Predictions of a model fitted to DFT:

Si/Si0.21875Ge0.78125 heterostructure, pseudomorphic on Ge(001)
functional: ML-HSE06 with spin–orbit coupling
remark: this method failed a lab check
ΔEc (second layer relative to the first layer): 0.73 eV

TiSiS4 [P21/m]
functional: ML-DFT (r2SCAN)
clamped-ion permittivity ε∞ computed with the r2SCAN functional: 8.4

β-Al1.25In0.25Lu0.5O3/β-AlIn0.5Ga0.5O3 heterostructure, pseudomorphic on β-Al0.75In0.25GaO3(001)
functional: an ML model of a dielectric-dependent hybrid with spin–orbit coupling
remark: this method failed a lab check
ΔEv (first layer relative to the second layer): -0.05 eV

(0001) BeSi4C4 surface [R3m]
functional: ML-DFT (r2SCAN)
ionization potential: 4.28 eV

Co2Cu [P-3m1]
functional: ML-DFT (r2SCAN)
G: 87 GPa

NbClO4 [Pnc2]
functional: ML-DFT (r2SCAN)
G: 22.6 GPa

In3Ga5O12 [Cc]
functional: ML-DFT (r2SCAN)
hole effective mass mh*: 8.0 m_e

CaSc3Si2Ni8As6 [P-1]
functional: ML-DFT (r2SCAN)
electron-phonon resistivity at 300 K: 58 μΩ-cm

Hf in Cu at 500 K
functional: ML-DFT (r2SCAN)
ΔG_seg at grain boundaries: -0.86 eV

TeS2 [R-3m], interstitial S
functional: ML-r²SCAN+rVV10 with HSE06 band edges
remark: further charges may be stable
transition level ε(0/+) measured from the VBM: 0.62 eV

ML GeS on an Au(100) electrode
functional: ML-r²SCAN+rVV10 with HSE06 band edges
remark: this method failed a lab check
n-type barrier height: 1.09 eV

Ba2Au5Ga3 [P-4m2]
functional: ML-DFT (r2SCAN)
plasma frequency: 3.97 eV

Dy2ScAl4P3O18 [P21/c]
functional: ML-hybrid DFT (HSE06)
remark: without LO-TO splitting
ω_max(Γ): 1177 cm-1

PbTiO4 [P2/c]
functional: ML-HSE06, on the structure from r²SCAN+U
optical dielectric constant ε∞ calculated with HSE06: 5.74

VH2/Cd2SeTe(110) Schottky contact
functional: ML-r²SCAN with HSE06 band edges
remark: this method failed a lab check
n-type barrier height: -0.19 eV

Mg/AlGaN2(0001) Schottky contact
functional: ML-r²SCAN with HSE06 band edges
remark: this method failed a lab check
n-type barrier height: 1.17 eV

Y4Ru2In5 [P2/m]
functional: ML-DFT (r2SCAN)
plasma frequency: 3.76 eV

orthorhombic Sb2O3 [Pccn], N atom occupying an O lattice site (NO), defect formation energy minimized over growth conditions
functional: ML-r²SCAN with HSE06 band edges
remark: further charges may be stable
formation energy (EF = Eg/2): 1.84 eV

Ba5Gd8Zn4O21 [I4/m]
functional: ML-DFT (r2SCAN)
electron band mass: 2.8 m_e

ScBeRhS4 [Imma]
functional: ML-DFT (r2SCAN)
bulk modulus K: 98 GPa

CsGd2CuTe4 [C2/m]
functional: ML-r²SCAN+rVV10
G: 19.1 GPa

Sr4Tl2N [I41/amd]
functional: ML-DFT (r2SCAN)
G: 24.8 GPa

Fr4Cs2ZrHg2Cl14 [P21]
functional: ML-r²SCAN+rVV10
electron band mass: 1.06 m_e

LiBa2O [Cmme]
functional: ML-DFT (r2SCAN)
G: 5.8 GPa